These calculated values have been blurred a little, so none is exact

Crystal; Space group; Case; Method; Remark; Result
monoclinic HfO2; P21/c; Ti_Hf-N_i complex; approximate HSE06; "Ti_Hf–N_i can rearrange into a lower defect; N_i can rearrange into a lower defect"; complex binding energy, Ti_Hf(0) + N_i(-1) → Ti_Hf–N_i(-1) 0.09 eV
BAs; -; +3 state of Al in interstitial configuration, zinc-blende; approximate r2SCAN; -; migration barrier (in all three dimensions) 2.67 eV
3C-SiC; F-43m; C on the Si site beside Al at a Si site; approximate HSE06; -; ε(+1/0) above the valence band maximum -0.02 eV
wurtzite AlN; -; 1NN complex of substitutional Sc on the Al site with the H_i defect; approximate HSE06; -; +1/-1 thermodynamic level (from VBM) 3.13 eV
α-Al2O3; R-3c; nearest-neighbor pair of hafnium on the aluminum site and substitutional hafnium on the aluminum sublattice; approximate HSE06; -; +1/0 charge-state transition energy above the VBM 5.93 eV
β-Si3N4; -; O at a site normally held by N and Ge at a site normally held by Si on neighbouring sites; approximate HSE06; "the host may rearrange around Ge_Si–O_N(-3); some electrons of Ge_Si–O_N(-3) may be the host's own"; E(-1/-3) − E_VBM 5.37 eV
wurtzite ZnO; P63mc; Ga_Zn substitutional defect and a vacancy left by a missing O atom side by side; approximate HSE06; -; energy released by the reaction Ga_Zn(+1) + v_O(0) → Ga_Zn–v_O(+1) -0.3 eV
HfZrO4; Pc; La_Hf-Y_Hf pair, an ordered alloy; approximate HSE06; -; fixed-charge binding energy for La_Hf(0) + Y_Hf(0) → La_Hf–Y_Hf(0) 0.88 eV
zinc-blende InP; -; complex of P at an In site and S on the P site; approximate HSE06; at or just beyond a band edge in HSE06; thermodynamic charge transition level (+2/+1) from the valence band 0.01 eV
α-quartz SiO2; -; Mg on Si's site next to interstitial H; approximate HSE06; -; binding energy at E_F = mid-gap 3.84 eV
cuprite Cu2O; -; Cl_O-N_O pair; approximate HSE06; Cl_O–N_O can rearrange into a lower defect; neutral complex dissociation energy 2.09 eV
molybdenite (MoS2); P63/mmc; O at a site normally held by S in the first coordination shell of the O-on-S substitution; approximate HSE06; -; binding energy (positive if they attract) (Fermi level at mid-gap) 0 eV